Crystal	Space group	Theory	Remark	Result
InCdO2Cl	P-1	ML-r2SCAN+D4	-	bulk modulus K 67 GPa
MoB6O12(10-14)	R-3	ML-DFT-r2SCAN	-	ionization energy 7.77 eV
Al (100) [Fm-3m] contact to CsPbCl3 (100) [Pm-3m]	-	ML-r2SCAN+rVV10 with HSE06 band edges	this method failed a lab check	n-SBH 0.66 eV
Bi4Zr3O12	Aea2	ML-DFT-HSE06	-	estimated bandgap energy 4.03 eV